Learned estimates of DFT results for materials that may not exist

| crystal | space group | method | result |
|---|---|---|---|
| Ga7SnSbAs2S4 | Cm, #8 | ML-DFT-r2SCAN | high-frequency dielectric constant 9.8 |
| SnTe2O6 | P-1, #2 | ML-HSE06, on the structure from r2SCAN | high-frequency dielectric constant (HSE06) 3.80 |
| Na3SeS2 | P-62m | ML-DFT-r2SCAN | electronic part of the relative permittivity at the r²SCAN level 3.93 |
| NiW4S8 | R3m | ML-r2SCAN and r2SCAN+rVV10 | high-frequency dielectric constant 13.8 |
| TiOBr | Pmmn, #59 | ML-r2SCAN+U+rVV10 and HSE06 | high-frequency dielectric constant 4.12 |
| CaAl2Ge2O8 | I213 | ML-DFT-r2SCAN | high-frequency dielectric constant 2.65 |
| Cs2AmTe3O12 | R-3m, #166 | ML-DFT-HSE06 | high-frequency dielectric constant 3.72 |
| CdBi4I6 | P4/mnc | ML-DFT-HSE06 | high-frequency dielectric constant 7.77 |
| TaBO4 | I41/a, #88 | ML-r2SCAN and HSE06 | high-frequency dielectric constant 4.68 |
| BaThTe3 | Pnma, #62 | ML-DFT-r2SCAN | high-frequency dielectric constant 8.1 |
| NaPaN2 | R-3m | ML-DFT-r2SCAN | high-frequency dielectric constant 6.11 |
| FrTl2NbS4 | I-42m, #121 | ML-DFT-HSE06 | high-frequency dielectric constant 5.20 |
| MgNi3O4 | Fm-3m, #225 | ML-PBE0 | high-frequency dielectric constant 4.38 |
| K2CoBr4 | P21/m, #11 | ML-DFT-HSE06 | high-frequency dielectric constant 2.82 |
| CsCa3SiAs | P-421m | ML-DFT-HSE06 | high-frequency dielectric constant 7.11 |
| Zn2ZrGeO6 | P21/m, #11 | ML-PBE0 | high-frequency dielectric constant 3.88 |